Surrogate-model predictions

orthorhombic RuB2(001) grown on hexagonal HfB2(10-11) was studied in estimated r²SCAN+rVV10, where its work of separation equals 3.8 J/m². Within estimated r²SCAN+rVV10, tetragonal PaAs2(001) grown on orthorhombic Te2SO7(010) (remark: this method failed a lab check: work of separation) is found to have a work of separation of 0.6 J/m². cubic Dy2O3(110) grown on antifluorite Na2Te(110) was studied in estimated r²SCAN+rVV10, where its work of separation equals 0.7 J/m². P63/mmc Zr2N2S(0001) on Fm-3m Cs2GeF6(111) was studied in estimated r²SCAN+rVV10, where its work of separation equals 0.3 J/m². orthorhombic LaInO3(100) grown on half-Heusler LiAlGe(110) was studied in estimated r²SCAN+rVV10, where its work of separation equals 2.1 J/m². B27-TiB(210) grown on tetragonal Mo3B2(110) was studied in estimated r²SCAN+rVV10, where its work of separation equals 5.2 J/m². P4/mbm V3B2(100) on P-4m2 InGaSb2(100) [zincblende (110)] was studied in estimated r²SCAN+rVV10 (remark: this method failed a lab check: work of separation), where its work of separation equals 2.5 J/m². Within estimated r²SCAN+rVV10, cubic ZrIr3(111) grown on fcc Ag(100) is found to have a work of separation of 2.9 J/m².